Calculated results with some random noise added

Q: What does approximate HSE06 give for S on O's site next to Ti on Hf's site in monoclinic HfO2?
A: The binding energy at E_F = the conduction band's bottom is 0.64 eV.